Estimates from a network trained on simulations for known or invented materials (not first-principles results):

[ML-HSE] C14H38N8NiO12 (space group P-1): predicted energy gap = 4.19 eV
[ML-r2SCAN+U and HSE06] CoIn8Mg3O24V4 (space group P1): low-frequency dielectric constant = 18.8
[ML-r²SCAN] Sr5Ga2Mn5 (space group C2/m): ΔHf = -0.03 eV/atom
[ML-r²SCAN] barium strontium hafnium selenide (Ba2Sr3Hf5Se15) (space group Pnma): ΔHf = -1.89 eV/atom